Estimated by a model fitted to DFT

## P63/mmc AlTi4N3(0001) on Pm-3m NdHg(111)
surrogate r²SCAN+rVV10 results
work of separation W$_{sep}$: 2.75 J m⁻²

## Ba$_3$Nb$_2$O$_8$(0001) (R$\bar{3}$m)/Li$_2$Te(111) (Fm$\bar{3}$m) junction
surrogate r²SCAN+rVV10 results
work of separation W$_{sep}$: 0.72 J m⁻²

## TaSi$_2$(10$\bar{1}$1) (P6$_4$22)/ZrTe$_2$(0001) (P$\bar{3}$m1) junction
surrogate r²SCAN+rVV10 results
work of separation W$_{sep}$: 0.77 J m⁻²

## TmNiSb(110) (F$\bar{4}$3m)/HfPdSn(100) (F$\bar{4}$3m) junction
surrogate r²SCAN+rVV10 results
work of separation W$_{sep}$: 2.44 J m⁻²

## WC(10$\bar{1}$0) (P$\bar{6}$m2)/NaCl(110) (Fm$\bar{3}$m) junction
surrogate r²SCAN+rVV10 results
remark: this method failed a lab check: work of separation
work of separation W$_{sep}$: 0.35 J m⁻²

## SrO(100) (Fm$\bar{3}$m)/ZnGa$_2$O$_4$(100) (Fd$\bar{3}$m) junction
surrogate r²SCAN+rVV10 results
work of separation W$_{sep}$: 1.18 J m⁻²

## ThCu$_2$P$_2$(0001) (P$\bar{3}$m1)/Cs$_2$S$_3$(110) (Cmc2$_1$) junction
surrogate r²SCAN+rVV10 results
work of separation W$_{sep}$: 0.5 J m⁻²

## Pm-3m TiRu(100) on R-3m CuCrO2(01-12)
surrogate r²SCAN+rVV10 results
remark: this method failed a lab check: work of separation
work of separation W$_{sep}$: 3.18 J m⁻²

## C2/m NbAs2(001) on Pn-3m SiC2N4(110)
surrogate r²SCAN+rVV10 results
remark: this method failed a lab check: work of separation
work of separation W$_{sep}$: 0.88 J m⁻²

## YZn(111) (Pm$\bar{3}$m)/Ru(10$\bar{1}$0) (P6$_3$/mmc) junction
surrogate r²SCAN+rVV10 results
work of separation W$_{sep}$: 3.81 J m⁻²

## P4132 Nb3Al2C(110) on F-43m InP(110)
surrogate r²SCAN+rVV10 results
remark: this method failed a lab check: work of separation
work of separation W$_{sep}$: 2.27 J m⁻²

## HfMo$_2$(100) (Fd$\bar{3}$m)/TaP(001) (I4$_1$md) junction
surrogate r²SCAN+rVV10 results
work of separation W$_{sep}$: 5.23 J m⁻²

## Pt$_3$Si(10$\bar{1}$) (C2/m)/NaInSe$_2$(10$\bar{1}$4) (R$\bar{3}$m) junction
surrogate r²SCAN+rVV10 results
remark: this method failed a lab check: work of separation
work of separation W$_{sep}$: 1.03 J m⁻²

## GaN(10$\bar{1}$0) with a Ni(111) overlayer
surrogate r²SCAN+rVV10 results
remark: this method failed its lab check
work of separation W$_{sep}$: 2.55 J m⁻²

## MnIr(110) (P4/mmm)/BaZnOS(011) (Cmcm) junction
surrogate r²SCAN+rVV10 results
remark: this method failed a lab check: work of separation
work of separation W$_{sep}$: 1.57 J m⁻²

## NbN(10$\bar{1}$2) (P$\bar{6}$m2)/AuSn$_4$(001) (Ccce) junction
surrogate r²SCAN+rVV10 results
work of separation W$_{sep}$: 2.9 J m⁻²

## PdCu$_3$(110) (Pm$\bar{3}$m)/CdCl$_2$(0001) (R$\bar{3}$m) junction
surrogate r²SCAN+rVV10 results
remark: this method failed a lab check: work of separation
work of separation W$_{sep}$: 0.47 J m⁻²

## B$_{13}$C$_2$(0001) (R$\bar{3}$m)/LaOBr(001) (P4/nmm) junction
surrogate r²SCAN+rVV10 results
remark: this method failed a lab check: work of separation
work of separation W$_{sep}$: 0.37 J m⁻²

## Au(100) (Fm$\bar{3}$m)/ZrTe(10$\bar{1}$1) (P$\bar{6}$m2) junction
surrogate r²SCAN+rVV10 results
work of separation W$_{sep}$: 2.44 J m⁻²

## Pt$_2$Si(100) (I4/mmm)/V$_2$GaC(0001) (P6$_3$/mmc) junction
surrogate r²SCAN+rVV10 results
work of separation W$_{sep}$: 4.67 J m⁻²

## HfO$_2$(001) (Pbca)/BiGaO$_3$(100) (Pcca) junction
surrogate r²SCAN+rVV10 results
work of separation W$_{sep}$: 1.78 J m⁻²

## GaSe(0001) (P6$_3$/mmc)/CaF$_2$(111) (Fm$\bar{3}$m) junction
surrogate r²SCAN+rVV10 results
work of separation W$_{sep}$: 0.32 J m⁻²

## KTaO$_3$(110) (Pm$\bar{3}$m)/LaScO$_3$(001) (Pnma) junction
surrogate r²SCAN+rVV10 results
work of separation W$_{sep}$: 2.92 J m⁻²

## Im-3m Ta(110) on Cmcm CaAg(001)
surrogate r²SCAN+rVV10 results
work of separation W$_{sep}$: 2.18 J m⁻²

## Si(110) (Fd$\bar{3}$m)/TlInS$_2$(10$\bar{1}$2) (P6$_3$/mmc) junction
surrogate r²SCAN+rVV10 results
work of separation W$_{sep}$: 1.44 J m⁻²

## Pt$_3$Te$_4$(0001) (R$\bar{3}$m)/SrGd$_2$O$_4$(100) (Pnma) junction
surrogate r²SCAN+rVV10 results
remark: this method failed a lab check: work of separation
work of separation W$_{sep}$: 0.44 J m⁻²

## Os(10$\bar{1}$0) (P6$_3$/mmc)/GaN(10$\bar{1}$0) (P6$_3$mc) junction
surrogate r²SCAN+rVV10 results
remark: this method failed a lab check: work of separation
work of separation W$_{sep}$: 2.88 J m⁻²

## Sb(0001) on VN(110) (rock salt structure)
surrogate r²SCAN+rVV10 results
remark: this method has passed no lab check, and failed one on pairs that react
work of separation W$_{sep}$: 1.26 J m⁻²

## Os(0001) on Si-ended Mo5Si3(110) (W5Si3 structure)
surrogate r²SCAN+rVV10 results
remark: this method has passed no lab check, and failed one on pairs that react
work of separation W$_{sep}$: 4.49 J m⁻²

## Cmcm YGe(001) on Pnma BiF3(010)
surrogate r²SCAN+rVV10 results
remark: this method failed a lab check: work of separation
work of separation W$_{sep}$: 1.71 J m⁻²

## SmSF(001) (P4/nmm)/Si(111) (Fd$\bar{3}$m) junction
surrogate r²SCAN+rVV10 results
work of separation W$_{sep}$: 1.28 J m⁻²

## I4/mcm Cr5B3(001) on Pm-3m PdCu3(100)
surrogate r²SCAN+rVV10 results
work of separation W$_{sep}$: 4.8 J m⁻²